Properties predicted by machine learning for materials that may not exist (not first-principles results):

We ran ML-r²SCAN with HSE06 band edges on Cl_O in tetragonal Ba₃Y₂O₆ [I4/mmm] (in the growth that favours it most) (remark: further charges may be stable) and found that its formation energy ΔE_f with the Fermi level at the center of the bandgap is 0.03 eV.

We ran an ML model of the study of a defect (r²SCAN, against HSE06's band edges, with one trapped carrier's self-interaction removed) on Cuᵢ in monoclinic BaLaRhTiO₆ [P2₁/m] (remark: further charges may be stable) and found that its E_f(defect) at E_F = (E_V + E_C)/2 for the most favorable chemical potentials is 3.77 eV.

We ran an ML model of the study of a defect (r²SCAN, against HSE06's band edges) on interstitial H in Ag3Sn2Ge3P6 [I-43m] (remark: further charges may be stable) and found that its E_f(defect) at E_F = (E_V + E_C)/2 for the most favorable chemical potentials is 1.62 eV.

We ran an ML model of the study of a defect (r²SCAN, against HSE06's band edges) on Br_S in orthorhombic LiZn₂InS₄ [Pmn2₁] (remark: further charges may be stable) and found that its E_f(defect) at E_F = (E_V + E_C)/2 for the most favorable chemical potentials is 0.43 eV.

We ran ML-r²SCAN with HSE06 band edges on Pt_Cu in enargite Cu₃AsS₄ (in the growth that favours it most) (remark: further charges may be stable) and found that its formation energy ΔE_f with the Fermi level at the center of the bandgap is 2.10 eV.

When V on Cd's site in MgCdSe2 [P-4m2] is calculated with an ML model of the study of a defect (r²SCAN+rVV10, against HSE06's band edges, with one trapped carrier's self-interaction removed) (remark: further charges may be stable), the E_f(defect) at E_F = (E_V + E_C)/2 for the most favorable chemical potentials is 0.88 eV.

When v_Zn in orthorhombic SrZnS₂ [Pca2₁] (in the growth that favours it most) is calculated with ML-r²SCAN+rVV10 with HSE06 band edges (remark: further charges may be stable), the formation energy ΔE_f with the Fermi level at the center of the bandgap is 0.62 eV.

We ran an ML model of the study of a defect (r²SCAN+rVV10, against HSE06's band edges) on interstitial H in AgBeGaTe3 [Cm] (remark: further charges may be stable) and found that its E_f(defect) at E_F = (E_V + E_C)/2 for the most favorable chemical potentials is 1.50 eV.

We ran ML-r²SCAN with HSE06 band edges on Lu_Sr in orthorhombic SrLu₂O₄ [Pnma] (in the growth that favours it most) (remark: further charges may be stable) and found that its formation energy ΔE_f with the Fermi level at the center of the bandgap is -0.33 eV.

We ran ML-r²SCAN with HSE06 band edges on Beᵢ in hexagonal Si [P6₃/mmc] (in the growth that favours it most) (remark: further charges may be stable) and found that its formation energy ΔE_f with the Fermi level at the center of the bandgap is 2.39 eV.

We ran an ML model of the study of a defect (r²SCAN+rVV10, against HSE06's band edges) on Hᵢ in hexagonal InAs [P6₃mc] (remark: further charges may be stable) and found that its E_f(defect) at E_F = (E_V + E_C)/2 for the most favorable chemical potentials is 1.57 eV.

When H on C's site in C14H18O4 [P21] (in the growth that favours it most) is calculated with ML-r²SCAN with HSE06 band edges (remark: further charges may be stable), the formation energy ΔE_f with the Fermi level at the center of the bandgap is 1.23 eV.

We ran ML-r²SCAN with HSE06 band edges on interstitial H in CuZn2GaS4 [I-42m] (in the growth that favours it most) (remark: further charges may be stable) and found that its formation energy ΔE_f with the Fermi level at the center of the bandgap is 2.02 eV.

We ran an ML model of the study of a defect (r²SCAN, against HSE06's band edges) on As_Se in monoclinic Tl₂Ga₂Se₃S [C2] (remark: further charges may be stable) and found that its E_f(defect) at E_F = (E_V + E_C)/2 for the most favorable chemical potentials is 0.45 eV.

When v_Pd in orthorhombic K₂PdS₂ [Immm] (in the growth that favours it most) is calculated with ML-r²SCAN+rVV10 with HSE06 band edges (remark: further charges may be stable), the formation energy ΔE_f with the Fermi level at the center of the bandgap is 1.46 eV.

When As on Si's site in SiS2 [I-42d] is calculated with an ML model of the study of a defect (r²SCAN, against HSE06's band edges) (remark: further charges may be stable), the E_f(defect) at E_F = (E_V + E_C)/2 for the most favorable chemical potentials is 1.19 eV.